| compound | method | remark | work of separation [J/m2] |
|---|---|---|---|
| trirutile-type Bi2MgO6(110) with a zinc-blende BN(110) overlayer | ML-r²SCAN+rVV10 | this method failed a lab check | 2.0 |